Approximate values from a learned model for possibly hypothetical materials (not first-principles results).

compound & symmetry & theory & estimated E_gap [eV] \\
\hline
RbAgTeSe4 & Cm & ML-HSE06 hybrid DFT & 1.14 \\